These calculated values have been blurred a little, so none is exact

compound, space group, system, theory, remark, result
hafnium zirconium oxide (HfZrO4), "Pc, No. 7", "W substitutional on Hf paired with H in an interstitial position, an ordered alloy", approximate HSE06, some electrons of W_Hf–H_i(-3) may be the host's own; some electrons of W_Hf–H_i(-5) may be the host's own; W_Hf–H_i(-5) may not be converged; the host may rearrange around W_Hf–H_i(-5), (3−/5−) level's depth below the conduction band minimum 0.05 eV
ferroelectric orthorhombic HfO2, -, Sc substitutional on Hf paired with a Ti substitutional on Hf, approximate HSE06, the host may rearrange around Sc_Hf–Ti_Hf(+1), (+/0) level's depth below the conduction band minimum 5.8 eV